Properties predicted by machine learning for possibly hypothetical materials (not calculations)

| compound | symmetry | functional | remark | result |
|---|---|---|---|---|
| monoclinic YHoTeSe2 | P21 | ML-r2SCAN+rVV10 | - | electron band mass 0.65 m_0 |
| rhombohedral V6Zn7 | R-3m | ML-r2SCAN meta-GGA | - | shear modulus G 91 GPa |
| orthorhombic WPt2Si3 | Pmc21 | ML-r2SCAN meta-GGA | - | shear modulus G 104 GPa |
| Ba6Ra4Nd5Nb5O30 | C2/c | ML-r2SCAN meta-GGA | - | high-frequency dielectric constant ε_∞ (r2SCAN) 4.54 |
| Au(001) on an orthorhombic perovskite-type LaInO3(001) substrate | - | ML-r2SCAN+rVV10 with HSE06 band edges | - | n-type barrier height 2.17 eV |
| InAlAs (31.25% In)/MgSSe (62.5% Se) heterojunction, pseudomorphic on In0.375Al0.625As(001) | - | ML-HSE06 with spin–orbit coupling | this method failed a lab check | conduction band discontinuity ΔE_c (positive if higher in MgS0.375Se0.625) 0.08 eV |
| single-layer WSi2N4 on a RuO2(110) electrode | - | ML-r2SCAN+rVV10 with HSE06 band edges | this method failed a lab check | n-type barrier height 2.06 eV |
| cubic GaAs(110)/trigonal TiS2(0001) interface | - | ML-r2SCAN+rVV10 | this method failed a lab check | W_sep 0.29 J/m^2 |
| monoclinic MnIn2AlS6 | C2/c | ML-r2SCAN+rVV10 | - | E_f -0.87 eV/atom |
| tetragonal La2TiTe9(1 1 2) surface | P4/mmm | ML-r2SCAN meta-GGA | - | specific surface energy 0.27 J/m^2 |
| film of Y5Si3 on GaSb(001) | - | ML-r2SCAN with HSE06 band edges | this method failed a lab check | n-type barrier height 0.16 eV |
| trigonal Ca9Sb2Te6 | P-31m | ML-r2SCAN+rVV10 | - | electron band mass 0.51 m_0 |